A fitted model's guesses for materials that may not exist

With ML-HSE06, we obtain for Mn on W's site in Al6WO12 (space group R-3) (remark: further charges may be stable) an acceptor level (0/-) above E_v of 0.74 eV.